Estimates, from a fitted model

For each compound: ML-estimated thermal conductivity [W/m·K]; ML-estimated Debye temperature [kelvin]; ML-estimated formation enthalpy [eV/atom]; ML-estimated bulk modulus [GPa]; ML-estimated volume per atom [Å^3]
O12Te3Y2 | 4.02 441 -2.0 124 12.67
BiP0.3As0.7S4 | 0.88 194 -0.25 27.7 24.1
Ag3NbO3.05Se0.95 | 0.61 199 -1.2 56 17.33
lithium bismuth selenide (Li3BiSe3) [#33] | 0.72 217 -1.0 30.0 22.0
Ca2Ge0.28Si0.72 | 1.26 345 -0.59 39.7 28.1
PtTeZn | 11.6 194 -0.51 101 20.2
CrIO | 5.8 240 -1.5 30.2 20.4
tantalum titanium iron oxide (TaTiFeO6) | 3.87 537 -2.8 190 11.15
CaGa2GeSe6 | 0.82 223 -0.9 38.9 25.3
Si0.99H0.01 [#227] | 73 620 -0.06 94 20.1
strontium erbium sulfide (SrEr2S4) | 1.99 284 -2.4 70 23.9
Cl2CuH12O12 | 1.60 326 -0.63 20.1 9.74
lithium tin oxide (Li2Sn2O5) | 6.3 481 -2.1 112 11.03
potassium sodium indium fluoride (K2NaInF6) | 2.43 340 -3.0 39.7 15.57
NdB4.8P1.2 | 22.2 723 -0.69 165 11.02
sodium cerium phosphide (Na3CeP2) | 2.05 326 -0.9 39.8 23.4
Sr3Tl0.56TiRuO6.44 | 1.35 394 -2.7 124 13.82
beryllium gallium telluride (BeGa2Te4) [#140] | 3.63 227 -0.46 38.1 28.3
CrGeSe3 | 2.78 233 -0.54 41.0 22.2
SrP2F12 | 1.35 256 -3.1 19.4 14.20
Mg0.75Ni0.25GeN2Yb0.02O0.03 [Pna21] | 10.6 616 -0.63 155 11.86
Ag2GeO3 | 1.15 231 -1.0 79 14.25
KO6Si2Y | 2.98 488 -3.3 70 14.10
Sm0.94Gd0.06CoP | 6.2 347 -1.1 118 17.73
Ag6Bi2MgNi3O10 | 1.04 256 -1.0 87 13.50
BaO8PtV2 [#12] | 2.65 299 -2.2 59 14.70
Ba12Cr3Na3S16Se2 | 0.76 233 -1.9 46.3 26.6
SbTe2 | 6.0 157 -0.08 35.3 32.0
strontium vanadium cobalt oxide (Sr2V2CoO8) | 1.91 397 -2.7 82 14.01
BeGeAs2 | 37.1 410 -0.21 78 19.59
C3LaO9Rb3 | 1.22 283 -2.2 39.4 16.00
SiPdO3 | 12.1 380 -2.1 57 12.60